crystal & symmetry & theory & average elastic wave velocity v$_{m}$ [km s⁻¹] \\
\hline
trigonal ordered Ta$_{0.25}$Nb$_{0.75}$Fe$_{2}$ & P3m1 & ML-r²SCAN & 3.58 \\
cubic AgMn$_{6}$Sn & Pm$\bar{3}$ & ML-r²SCAN & 2.90 \\
monoclinic GaSe$_{2}$Sn & P2/c & ML-r²SCAN & 1.77 \\
monoclinic aluminum tantalate & C2/m & ML-r²SCAN & 4.13 \\
cubic Al$_{3}$Mn$_{4}$Rh$_{9}$ & Pm$\bar{3}$m & ML-r²SCAN & 3.61 \\
orthorhombic B$_{4}$CCr$_{2}$In$_{2}$Mo & Immm & ML-r²SCAN & 4.26 \\
orthorhombic Ba$_{3}$In$_{2}$Rh$_{2}$ & Immm & ML-r²SCAN & 1.49 \\
SrAl2GaGe & I4mm & ML-r²SCAN & 3.00 \\